Rough figures, taken from calculations and perturbed at random

compound	space group	case	method	remark	result
monoclinic HfO2	P21/c	Si on Hf's site next to Y on Hf's site	approximate hybrid DFT (HSE06)	-	acceptor ionization energy (0/1-) 0.74 eV
elemental rhodium	Fm$\bar{3}$m, No. 225	diffusion of rhodium-site vanadium via rhodium vacancies, fcc	approximate DFT (r2SCAN)	-	barrier to long-range migration in three dimensions 1.69 eV
yttrium aluminium garnet	Ia$\bar{3}$d, No. 230	Co$_{i}$ migration, garnet, q = +3, unpaired electrons: 4	approximate hybrid DFT (HSE06)	-	barrier to long-range migration in three dimensions 1.49 eV
titanium(IV) oxide	I4$_1$/amd, No. 141	diffusion of titanium-site aluminum via titanium vacancies, anatase, q = -5	approximate DFT (r2SCAN)	The guest and the vacancy have formal charges of one sign, so they may repel, and be kept together only by the definition	energy barrier for migration within the (1 0 $\bar{1}$) plane 1.78 eV
Si2N2O	Cmc21	Al on Si's site next to interstitial H	approximate hybrid DFT (HSE06)	-	(0/2-) transition level below the conduction band 2.27 eV
zinc-blende gallium monoarsenide	-	pair made of antisite arsenic on the gallium sublattice and a substitutional copper impurity at the gallium site	approximate hybrid DFT (HSE06)	-	pair binding energy for Fermi energy at the valence band edge (isolated defects minus complex) 0.73 eV
4H-carborundum	-	pair made of a substitutional arsenic impurity at the silicon site and interstitial carbon	approximate hybrid DFT (HSE06)	-	(2+/1+) double donor level above the valence band 0.53 eV
zinc-blende SiGe	F-43m	Sn on Ge's site next to a vacancy of Si, an ordered alloy	approximate hybrid DFT (HSE06)	Sn_Ge(0) can rearrange into a lower defect	pair binding energy for Fermi energy at the conduction band edge (isolated defects minus complex) 1.08 eV